formula  space group  functional  mean phonon frequency [cm⁻¹]
CO<sub>8</sub>W<sub>2</sub>  P-1  ML-r2SCAN meta-GGA  483
Ag<sub>2</sub>CoF<sub>6</sub>Na  Immm  ML-r2SCAN+U  221
CuK<sub>2</sub>O<sub>4</sub>Pt  P2/m  ML-r2SCAN meta-GGA  308
O<sub>6</sub>PdSe<sub>2</sub>  C2  ML-r2SCAN meta-GGA  385
orthorhombic ClO<sub>4</sub>Rb  -  ML-r2SCAN meta-GGA  437
AsCeO<sub>5</sub>Sr  P3<sub>1</sub>  ML-r2SCAN+U  331
Bi<sub>12</sub>GaO<sub>20</sub>  C2  ML-r2SCAN+U  253
Bi<sub>2</sub>Ga<sub>2</sub>MgTi  I-42d  ML-r2SCAN meta-GGA  142
Gd(HGeO2)3  P21/c  ML-r2SCAN+U  594
Li<sub>7</sub>S<sub>12</sub>Ta<sub>3</sub>Tl<sub>2</sub>  C2/m  ML-r2SCAN+rVV10  217
Rb2Dy2YTe4Pb3S6  Pm  ML-r2SCAN+rVV10  127
Al2ScTaO7  Imma  ML-r2SCAN meta-GGA  423
Fe<sub>2</sub>Se<sub>3</sub>Tl  Cmcm  ML-r2SCAN+rVV10  140
Al<sub>3</sub>Ni<sub>2</sub>  P-3m1  ML-r2SCAN meta-GGA  257
AgC<sub>2</sub>O<sub>6</sub>Sc  C2/c  ML-r2SCAN meta-GGA  540
Ba<sub>2</sub>PaS<sub>6</sub>Tl<sub>3</sub>  C2/m  ML-r2SCAN+rVV10  129